NiZn2TeO6 [C2/c], at 300 K
functional: ML-r2SCAN
median speed of heat-carrying phonons: 3.1 km/s

HfCr7Co16Si8 [Fm-3m]
functional: ML-r2SCAN
unsigned degree of spin polarisation at E_F: 100 %

Sc4Mo3WN12 [Cmcm]
functional: ML-r2SCAN
splitting of the top two valence bands: 0.10 eV

C11H11N3 [C2]
functional: ML-r2SCAN + SOC
conduction-band spin splitting Δ_c: 0 meV